However they are worded, all statements below give machine-learned estimates of the named method's results, not calculations or measurements. Some random noise has been added.

For Os(0001) on Pt-ended delafossite-type PtCoO2(0001) with Cl at a coverage of 0.14 ML where the two meet (remark: not checked against measurements), ML-predicted r2SCAN gives the relaxed film-substrate work of separation as about 3.2 J/m².
In ML-predicted HSE06, the complex binding energy (sum of the two neutral formation energies minus that of the neutral pair) associated with substitutional La in the first coordination shell of substitutional Ti in germanium is 1.8 eV.
ML-predicted HSE06 puts the binding energy (drop in energy from two distant neutral defects to one neutral pair) for Ba at a site normally held by Ga in the first coordination shell of one H atom in an interstitial position in β-Ga2O3 at about 4.1 eV.
We consider the NiAl(110)/FeSi-type CoSi(001) stack with 9.6 atoms of H per square nanometre between the layers (remark: this method has passed no lab check, and failed one on pairs that react), for which the ML-predicted r2SCAN+rVV10 relaxed work of separation (impurity left on the energetically preferred surface) is 2.0 J/m².
Property: neutral-pair binding energy; system: the nearest-neighbour configuration of Br occupying one Ge site and the B interstitial in SiGe, ordered as zinc blende (the real alloy is random); ML-predicted HSE06 value: about 3.6 eV.
The ML-predicted r2SCAN+rVV10 functional places the relaxed adhesion energy (work per area to split the interface, minimized over which surface keeps the impurity) for an overlayer of Sb(0001) on WO2(111) (tugarinovite structure) with 1.4e15 atoms/cm² of O at the buried interface (remark: this method has passed no lab check, and failed one on pairs that react) at 0.6 J/m².
